* CoPtGa2Te6 (space group C2/m): ML-r2SCAN+rVV10 plasma frequency 2.0 eV
* ScRuBeGa (space group F-43m): ML-r2SCAN meta-GGA plasma frequency 5.2 eV